Estimated by a model fitted to DFT

Formula & Space group & Case & Theory & Result \\
\hline
2H-MoS2 & P63/mmc & Y substituting for Mo as a nearest neighbour of Ga at a site normally held by Mo & surrogate HSE06 & binding energy (positive if they attract) (Ga_Mo(-2) + Y_Mo(-1) → Ga_Mo–Y_Mo(-3)) -0.33 eV \\
zinc-blende AlAs & - & interstitial Li next to interstitial O & estimated HSE06 & binding energy of the pair in charge state +1 0.3 eV \\
rock-salt MgO & - & S on O's site next to Y on Mg's site & ML-predicted HSE06 & binding energy in the neutral charge state 0.17 eV \\
α-Al2O3 & - & Li interstitial next to an extra, interstitial Ni atom & ML-predicted HSE06 & binding energy of the pair in charge state 0 1.07 eV \\
c-BAs & - & single Ta atom replacing B paired with one Ba atom in place of a host B atom at nearest-neighbour distance & surrogate HSE06 & complex binding energy, Ba_B(0) + Ta_B(+2) → Ba_B–Ta_B(+2) 0.53 eV \\
rutile SnO2 & - & missing Sn atom beside Be in place of one Sn atom & ML-HSE06 & association energy for Be_Sn(-2) + v_Sn(-1) → Be_Sn–v_Sn(-3) 0.34 eV \\
4H-SiC & P63mc & nearest-neighbor pair of interstitial N and a Mn atom at an interstitial site & ML-HSE06 & charge-conserving binding energy for Mn_i(0) + N_i(-1) → Mn_i–N_i(-1) 1.37 eV \\
rutile TiO2 & - & nearest-neighbor pair of silicon replacing a titanium atom and silicon in place of one titanium atom & ML-predicted HSE06 & binding energy for E_F pinned at mid-gap 0.1 eV \\
zinc-blende GaSb & - & Ga on Sb's site next to Nb on Ga's site & ML-HSE06 & stabilization energy of the pair in Ga_Sb(0) + Nb_Ga(0) → Ga_Sb–Nb_Ga(0) 0.47 eV \\
tetragonal SrTiO3 & - & Re on Ti's site next to interstitial N & estimated HSE06 & binding energy (positive if they attract) (Re_Ti(+3) + N_i(0) → Re_Ti–N_i(+3)) 0.12 eV \\
quartz (SiO2) & P3221 & C on Si's site next to Sb on Si's site & estimated HSE06 & binding energy (Fermi level at mid-gap) 0.58 eV \\
monoclinic HfO2 & P21/c & Na_Hf-N_i pair & ML-predicted HSE06 & energy released by the reaction Na_Hf(-2) + N_i(+2) → Na_Hf–N_i(0) 3.12 eV \\